Estimated by a model fitted to DFT

Crystal & Space group & System & Method & Remark & Result \\
\hline
4H-SiC & - & vanadium hopping between interstitial positions, q=0 & ML-estimated hybrid DFT (HSE06) & - & migration barrier 2.85 eV \\
HfO2 & Pca2_1 & indium dopant on a hafnium site neighboring a sulfur dopant on an oxygen site & surrogate hybrid DFT (HSE06) & shallow levels aren't counted & transition level above valence band (+5/+3) 1.13 eV \\
ordered Hf0.5Zr0.5O2 & Pc & beryllium dopant on a hafnium site neighboring a tungsten dopant on a hafnium site, an ordered alloy & ML-hybrid DFT (HSE06) & shallow levels aren't counted & transition level above valence band (-2/-3) 4.98 eV \\